Estimates, from a fitted model

For each compound: ML-estimated fusion temperature [K]; ML-estimated thermal conductivity κ [W/(m K)]
Rb2TlSn2Br7 | 610, 0.36
Ba<sub>6</sub>In<sub>2</sub>SnSe<sub>11</sub> | 1400, 0.57
K3LaCl6 | 940, 1.0
BaLiAs | 1400, 2.0
Ni<sub>8</sub>V<sub>3</sub> | 1600, 39
TiAs<sub>2</sub>S<sub>6</sub> | 760, 1.8
ZnAgBr<sub>3</sub> | 550, 0.47
La<sub>2</sub>SF<sub>12</sub> | 640, 1.3
B<sub>8</sub>Ca<sub>2</sub>Fe<sub>3</sub>Nd<sub>3</sub>O<sub>23</sub> | 1500, 3.9
SrPb13 | 620, 12
Ti<sub>3</sub>CrPd | 1500, 15
sodium tetrachloroindate | 610, 1.1
Cs<sub>3</sub>InBr<sub>6</sub> (P-31c, No. 163) | 850, 0.39
Sr<sub>5</sub>Te<sub>3</sub> | 1700, 1.0
AlC<sub>3</sub>H<sub>9</sub> | 300, 3.8
Ge<sub>3</sub>Ru<sub>7</sub> | 1700, 6.1
YbAs3O9 | 1400, 4.9
Ba<sub>3</sub>Na<sub>4</sub>Mn<sub>6</sub>I<sub>6</sub>Cl<sub>16</sub> | 820, 0.62
Ca3CoNi6P7 | 1500, 25
La<sub>3</sub>Al<sub>5</sub>O<sub>12</sub> garnet | 2200, 8
Eu2Lu3Ag2Sb2As3 | 1600, 1.3
Li<sub>2</sub>La (P6<sub>3</sub>/mmc, No. 194) | 720, 12
Rb<sub>2</sub>ZrBr<sub>6</sub> | 1000, 0.58
Na<sub>8</sub>ZrS<sub>6</sub> | 1300, 1.9